Estimated by a model fitted to DFT

We ran ML-HSE06 on a pair made of scandium replacing zirconium and a zirconium self-interstitial in ordered Hf0.5Zr0.5O2 in Pc (compositionally ordered alloy) and found that its binding energy E_b (neutral defects, energy cost of separating the pair) is 4.23 eV.
We ran surrogate HSE06 on sulfur-vacancy-assisted migration of sulfur-site silicon in zinc(II) sulfide in F-43m (zinc-blende, neutral charge state) and found that its migration barrier is 2.09 eV.
We ran ML-HSE06 on Cl on O's site next to interstitial Cu in alpha-quartz GeO2 in P3121 and found that its binding energy E_b (Fermi level at the host's own trapped hole's level, energy cost of separating the pair) is -1.73 eV.
When a pair made of scandium replacing zirconium and a copper interstitial in monoclinic zirconium oxide in P21/c is calculated with ML-HSE06, the binding energy E_b (neutral defects, energy cost of separating the pair) is 4.6 eV.
When a pair made of a silicon antisite on the hafnium site and tin replacing hafnium in hafnium orthosilicate in I41/amd is calculated with estimated HSE06, the binding energy E_b ((Si_Hf-Sn_Hf) (q = +2) from Si_Hf (q = +2) + Sn_Hf (q = 0), energy cost of separating the pair) is 0.06 eV.
When a pair made of iron replacing aluminum and molybdenum replacing aluminum in w-aluminium nitride is calculated with ML-HSE06, the binding energy E_b ((Fe_Al-Mo_Al) (q = +1) from Fe_Al (q = 0) + Mo_Al (q = +1), energy cost of separating the pair) is 0.19 eV.
We ran surrogate HSE06 on Al on Zn's site next to interstitial Cr in wurtzite ZnO in P63mc (remark: shallow levels aren't counted) and found that its (2+/+) charge transition level above the VBM is 1.79 eV.
When a pair made of hafnium replacing aluminum and a vanadium interstitial in θ-aluminium oxide in C2/m is calculated with ML-predicted HSE06 (remark: shallow levels aren't counted), the (3+/2+) charge transition level below the CBM is 3.82 eV.
When a pair made of phosphorus replacing oxygen and a hydrogen interstitial in o-hafnium dioxide in Pca21 is calculated with surrogate HSE06 (remark: shallow levels aren't counted), the (8+/6+) charge transition level above the VBM is 1.01 eV.
When a pair made of cadmium replacing gallium and lanthanum replacing gallium in zinc-blende gallium(III) arsenide is calculated with surrogate HSE06, the binding energy E_b (E_F at the CBM, energy cost of separating the pair) is -0.02 eV.
When a pair made of beryllium replacing zirconium and lanthanum replacing zirconium in zircon (ZrSiO4) is calculated with ML-HSE06 (remark: shallow levels aren't counted), the (2-/3-) charge transition level above the VBM is 1.95 eV.
We ran ML-estimated HSE06 on Y on Mg's site next to interstitial Cl in MgO in Fm-3m (remark: shallow levels aren't counted) and found that its (2+/+) charge transition level above the VBM is 2.63 eV.
We ran surrogate HSE06 on Ge on Ga's site next to W on Ga's site in wurtzite GaN in P63mc and found that its binding energy E_b ((Ge_Ga-W_Ga) (q = +1) from Ge_Ga (q = +1) + W_Ga (q = 0), energy cost of separating the pair) is 0.03 eV.
We ran ML-HSE06 on a pair made of cadmium replacing yttrium and a vacancy on the oxygen sublattice in bixbyite yttrium(III) oxide (remark: shallow levels aren't counted) and found that its (0/-) charge transition level above the VBM is 4.14 eV.
We ran ML-HSE06 on a pair made of silver replacing zinc and boron replacing zinc in zinc telluride in F-43m and found that its binding energy E_b ((Ag_Zn-B_Zn) (q = +1) from Ag_Zn (q = 0) + B_Zn (q = +1), energy cost of separating the pair) is 0.28 eV.
When a pair made of sulfur replacing oxygen and yttrium replacing gallium in beta-gallia in C2/m is calculated with ML-estimated HSE06, the binding energy E_b ((S_O-Y_Ga) (q = 0) from S_O (q = 0) + Y_Ga (q = 0), energy cost of separating the pair) is -0.36 eV.